Learned estimates of DFT results for known or invented materials (not first-principles results):

## cubic barium disulfide (BaS₂) in Pa3̄
ML-r²SCAN results
electronic contribution to the dielectric constant: 4.2

## triclinic CsSe₃S₃ in P1̄
ML-r2SCAN and r2SCAN+rVV10 results
electronic contribution to the dielectric constant: 5.4

## tetragonal Na₄Rb₆I₃Br₃Cl₄ in I4/mmm
ML-r²SCAN results
ε_elec from r2SCAN: 2.5

## Cs2LiCl6 in I41/amd
ML-r²SCAN results
ε_elec from r2SCAN: 3.4

## orthorhombic Na₂Se·5H₂O in Cmcm
ML-HSE06 results
electronic contribution to the dielectric constant: 2.5

## Rb2KAlO3 in F23
ML-r²SCAN results
electronic contribution to the dielectric constant: 2.7

## monoclinic LaBa₂SbO₆ in Pm
ML-HSE06 results
electronic contribution to the dielectric constant: 3.8

## tetragonal NbO₅V in P4/n
ML-HSE06 results
electronic contribution to the dielectric constant: 4.7

## orthorhombic Hf₄Sc₂O₁₁ in Amm2
ML-r²SCAN results
electronic contribution to the dielectric constant: 4.7

## BAsO4 in P3121
ML-HSE06 results
electronic contribution to the dielectric constant: 2.9

## Ba2Ta2O7 in P-3m1
ML-HSE06 results
electronic contribution to the dielectric constant: 4.0

## rhombohedral K₂SiI₆O₁₈ in R3̄
ML-r²SCAN results
electronic contribution to the dielectric constant: 3.8

## NdTmO2Te in I4mm
ML-r²SCAN results
electronic contribution to the dielectric constant: 6.4

## DySbTe3 in R3m
ML-r²SCAN results
ε_elec from r2SCAN: 16

## triclinic Rb₂Ni(H₂P₂O₇)₂·2H₂O in P1̄
ML-r2SCAN and HSE06 results
electronic contribution to the dielectric constant: 2.3

## monoclinic Sr₃BN₃ in Pm
ML-r²SCAN results
electronic contribution to the dielectric constant: 4.8